AgSrAlTe3 in Cm by ML-DFT-HSE06 -> predicted band gap with spin-orbit coupling 1.20 eV
Sc4NBiS2 in P2/m by ML-DFT-r2SCAN -> interband ε2 (3 eV) 8.6
LiCu2Al4 in R-3m by ML-DFT-r2SCAN -> permittivity at 633 nm (ε2) 20.2
Cs5AuBr4 in Pmmn by ML-r²SCAN+rVV10 shifted to the HSE06 gap -> birefringence at long wavelengths 0.0092
La2PdCo16 in R3m by ML-DFT-r2SCAN -> spin polarisation of current 78 %
Nb17H38Cl4Te3 in P1 by ML-r²SCAN+rVV10 -> elastic constant (C66) 34.1 GPa
NdAlCoGe2 in Imm2 by ML-DFT-r2SCAN -> bulk over shear modulus 1.63
LaAcO3 in Pnma, 300 K by ML-DFT-r2SCAN -> median lifetime (heat carriers) 5.1 ps
AcRhRuO6 in P312 by ML-DFT-r2SCAN -> rms Fermi velocity 1.11 ×10⁵ m/s
HfZrCo2Sb2 in Pm, antimony-on-cobalt antisite defect by ML-DFT-HSE06 (remark: further charges may be stable) -> transition level below conduction band (0/-1) 0.29 eV
Ca2Pt4AgGe3 in P-4m2 by ML-DFT-r2SCAN -> reflectance (550 nm) 54.1 %
TlNpO3 in P4/mbm by ML-DFT-r2SCAN -> magnetisation 0.149 T